Machine-learning estimates, not calculations

cubic NbN(100) on cubic Li2AgSb(100) by estimated r2SCAN+rVV10 (remark: this method failed a lab check: work of separation) -> interfacial work of separation 1 J/m^2
Fm-3m NbC(100) on Pm-3m SrHg(110) by estimated r2SCAN+rVV10 -> interfacial work of separation 1.4 J/m^2